Predictions of a model fitted to DFT for possibly hypothetical materials.

When BiCs$_4$Sb$_3$ [P2$_1$] is calculated with ML-r2SCAN, the formation energy is -0.6 eV per atom.